A fitted model's guesses for known or invented materials.

When a nickel-for-aluminum substitution in Al2AsP (space group P-4m2, no. 115) (in the growth that favours it most) is calculated with ML-r²SCAN with HSE06 band edges (remark: further charges may be stable), the defect formation energy E^f for a mid-gap Fermi level is 1.88 eV.
When V on Ca's site in CaS (space group Fm-3m) (in the growth that favours it most) is calculated with ML-r²SCAN with HSE06 band edges (remark: further charges may be stable), the defect formation energy E^f for a mid-gap Fermi level is 0.78 eV.
We ran ML-r²SCAN with HSE06 band edges on a magnesium-for-indium substitution in AuInSiTe4 (space group P222, no. 16) (in the growth that favours it most) (remark: further charges may be stable) and found that its defect formation energy E^f for a mid-gap Fermi level is 0.33 eV.
When a nitrogen-for-tellurium substitution in Cu3VTe4 (space group P-43m, no. 215) (in the growth that favours it most) is calculated with ML-r²SCAN+rVV10 with HSE06 band edges (remark: further charges may be stable), the defect formation energy E^f for a mid-gap Fermi level is 2.09 eV.
When Br on Se's site in SSe (space group P1) (in the growth that favours it most) is calculated with ML-r²SCAN+rVV10 with HSE06 band edges (remark: further charges may be stable), the defect formation energy E^f for a mid-gap Fermi level is 1.58 eV.
When an arsenic-for-selenium substitution in BiW2Se4Br3 (space group P312, no. 149) is calculated with an ML model of the study of a defect (r²SCAN+rVV10, against HSE06's band edges) (remark: further charges may be stable), the defect formation energy (DFE) with E_F at the center of the band gap, under defect-favoring growth conditions is 0.38 eV.
We ran an ML model of the study of a defect (r²SCAN, against HSE06's band edges, with one trapped carrier's self-interaction removed) on V on Ti's site in Ba7SrTi8O24 (space group I4mm) (remark: further charges may be stable) and found that its defect formation energy (DFE) with E_F at the center of the band gap, under defect-favoring growth conditions is -0.25 eV.
When a dysprosium-for-calcium substitution in Ca3GeO (space group Pm-3m, no. 221) (in the growth that favours it most) is calculated with ML-r²SCAN with HSE06 band edges (remark: further charges may be stable), the defect formation energy E^f for a mid-gap Fermi level is 0.34 eV.
We ran ML-r²SCAN with HSE06 band edges on a fluorine-for-oxygen substitution in BaMnInO5 (space group Fmmm, no. 69) (in the growth that favours it most) (remark: further charges may be stable) and found that its defect formation energy E^f for a mid-gap Fermi level is 0.40 eV.
We ran ML-r²SCAN with HSE06 band edges on a germanium-for-bismuth substitution in Bi2O3 (space group P2_1/c, no. 14) (in the growth that favours it most) (remark: further charges may be stable) and found that its defect formation energy E^f for a mid-gap Fermi level is 1.54 eV.
When a fluorine-for-sulfur substitution in YInSi3SeS8 (space group P-1, no. 2) (in the growth that favours it most) is calculated with ML-r²SCAN+rVV10 with HSE06 band edges (remark: further charges may be stable), the defect formation energy E^f for a mid-gap Fermi level is 0.75 eV.
We ran ML-r²SCAN with HSE06 band edges on a missing fluorine atom in K2PdH2F8 (space group P2_1/c, no. 14) (in the growth that favours it most) (remark: further charges may be stable) and found that its defect formation energy E^f for a mid-gap Fermi level is 0.71 eV.